Machine-learning estimates, not calculations

surrogate r2SCAN+rVV10 predicts that RhSi(100) [P213] with a PtGe2(010) [Pnnm] overlayer has an ideal work of separation of 2 J m⁻².